Calculated results with some random noise added

| Formula | Symmetry | System | Method | Remark | Result |
|---|---|---|---|---|---|
| alpha-Al2O3 | R-3c | complex of Hf on the Al site and an extra, interstitial O atom | approximate HSE06 | the host may rearrange around Hf_Al–O_i(-2) | binding energy (positive if they attract) (Hf_Al(0) + O_i(-2) → Hf_Al–O_i(-2)) 1.39 eV |
| wurtzite ZnO | - | N_O substitutional defect directly beside Cu on the Zn sublattice | approximate HSE06 | - | association energy for Cu_Zn(0) + N_O(0) → Cu_Zn–N_O(0) 0.16 eV |
| polar orthorhombic HfO2 | - | Si on Hf's site next to Ti on Hf's site | approximate HSE06 | - | charge-conserving binding energy for Si_Hf(0) + Ti_Hf(0) → Si_Hf–Ti_Hf(0) 0.62 eV |
| zinc-blende InP | - | Be on In's site next to interstitial H | approximate HSE06 | - | binding energy for E_F pinned at mid-gap 1 eV |
| HfZrO4 | Pc | Al-on-Zr substitution as a nearest neighbour of one Ta atom in place of a host Hf atom, an ordered alloy | approximate HSE06 | - | binding energy associated with Al_Zr(-1) + Ta_Hf(0) → Al_Zr–Ta_Hf(-1) 0.11 eV |
| 3C-SiC | F-43m | C at a site normally held by Si immediately neighbouring the C_Si substitutional defect | approximate HSE06 | - | defect-pair binding energy for C_Si(0) + C_Si(0) → C_Si–C_Si(0) 0.1 eV |
| zinc-blende GaAs | - | C on As's site next to C on As's site | approximate HSE06 | - | complex binding energy, C_As(-1) + C_As(-1) → C_As–C_As(-2) -0.9 eV |
| rock-salt MgO | - | B_Mg-Ti_Mg complex | approximate HSE06 | B_Mg–Ti_Mg can rearrange into a lower defect | fixed-charge binding energy for B_Mg(+1) + Ti_Mg(+1) → B_Mg–Ti_Mg(+2) 0.18 eV |
| monoclinic ZrO2 | P21/c | single Ga atom replacing Zr in the first coordination shell of a single O vacancy | approximate HSE06 | the host may rearrange around Ga_Zr(+2) | equilibrium binding energy at the host's own trapped hole's level 0.65 eV |
| α-quartz SiO2 | - | nearest-neighbor pair of interstitial lithium and tin substituting for silicon | approximate HSE06 | - | binding energy (positive if they attract) (Fermi level at mid-gap) 0.43 eV |
| diamond cubic Si | Fd-3m | Ge on Si's site next to Zn on Si's site | approximate HSE06 | - | energy lowering upon pairing, Ge_Si(0) + Zn_Si(-1) → Ge_Si–Zn_Si(-1) 0 eV |
| cubic Y2O3 | - | complex of zirconium substituting for yttrium and an oxygen interstitial | approximate HSE06 | - | binding energy (positive if they attract) (Zr_Y(+1) + O_i(+1) → Zr_Y–O_i(+2)) -0.4 eV |
| wurtzite GaN | - | 1NN complex of Cd substituting for Ga with the Ga monovacancy | approximate HSE06 | Cd_Ga–v_Ga can rearrange into a lower defect | pair binding energy (Cd_Ga(-1) + v_Ga(-1) → Cd_Ga–v_Ga(-2)) -0.23 eV |
| cubic diamond (C) | - | Mg_C-V_C pair | approximate HSE06 | - | binding energy with the Fermi level at mid-gap 8.48 eV |
| anatase TiO2 | - | F in place of one O atom paired with a F atom occupying an O site | approximate HSE06 | - | binding energy (positive if they attract) (between neutral defects) 0.16 eV |
| cubic GaP | - | Zn on Ga's site next to Zn on Ga's site | approximate HSE06 | - | binding energy of the 0 complex 0.09 eV |
| β-Ga2O3 | - | Ca in place of one Ga atom next to Sn in place of one Ga atom | approximate HSE06 | - | binding energy (positive if they attract) (between neutral defects) 3.77 eV |
| wurtzite AlN | P63mc | one Zr atom in place of a host Al atom as a nearest neighbour of one Ca atom in place of a host Al atom | approximate HSE06 | - | binding energy (positive if they attract) (Fermi level at mid-gap) 0.5 eV |
| h-BN | P63/mmc | complex of Si in place of one B atom and a vacant B site | approximate HSE06 | v_B can rearrange into a lower defect | complex binding energy, Si_B(0) + v_B(-1) → Si_B–v_B(-1) 2.26 eV |
| litharge-type SnO | - | K substituting for Sn as a nearest neighbour of an empty Sn lattice site | approximate HSE06 | - | binding energy associated with K_Sn(-1) + v_Sn(-2) → K_Sn–v_Sn(-3) -0.27 eV |
| bulk 2H-WS2 | - | Cl_S-V_W pair | approximate HSE06 | - | binding energy (Fermi level at the valence band's top) 1.83 eV |
| bixbyite In2O3 | - | one C atom in place of a host O atom and C occupying one O site side by side | approximate HSE06 | a level of C_O–C_O may be missing | complex binding energy, C_O(+2) + C_O(+2) + 2 e⁻ → C_O–C_O(+2) 5.4 eV |
| 2H-MoS2 | P63/mmc | C-on-S substitution next to Nb on the Mo sublattice | approximate HSE06 | - | pair binding energy for a Fermi level at the conduction band's bottom -0.58 eV |
| germanium | - | C on Ge's site next to interstitial H | approximate HSE06 | - | binding energy associated with C_Ge(0) + H_i(-1) → C_Ge–H_i(-1) 1.4 eV |
| orthorhombic Si2N2O | - | O monovacancy as a nearest neighbour of the N_O substitutional defect | approximate HSE06 | - | stabilization energy of the pair in N_O(-1) + v_O(-1) → N_O–v_O(-2) -0.49 eV |
| hexagonal La2O3 | P-3m1 | nearest-neighbor pair of an O_i interstitial and zirconium on the lanthanum site | approximate HSE06 | the host may rearrange around Zr_La–O_i(-3) | binding energy (attraction positive) for Zr_La(-1) + O_i(-2) → Zr_La–O_i(-3) 0.15 eV |
| quartz-type GeO2 | - | vacant Ge site beside P on the Ge site | approximate HSE06 | the host may rearrange around P_Ge–v_Ge(0); P_Ge–v_Ge can rearrange into a lower defect; v_Ge can rearrange into a lower defect | binding energy of the neutral pair 3.74 eV |
| cubic BAs | F-43m | C on As's site next to Si on B's site | approximate HSE06 | - | binding energy of the neutral pair 3.3 eV |
| CuAu-I ordered InGaAs2 | P-4m2 | complex of a vacancy left by a missing Ga atom and Si occupying one In site at nearest-neighbour separation, an ordered alloy | approximate HSE06 | Si_In–v_Ga(0) may not be converged; Si_In–v_Ga can rearrange into a lower defect; v_Ga can rearrange into a lower defect | binding energy with pair and constituents neutral 1.4 eV |